Properties predicted by machine learning for real and hypothetical materials (not simulated directly):

Calculations on the (01-13) surface of Al2Ti3Pd4 (P-3m1) with an ML model of the study of adsorption in HSE06 (starting from r2SCAN's structures) yield a ΔE_ads(OH) at the HSE06 level of -1.91 eV.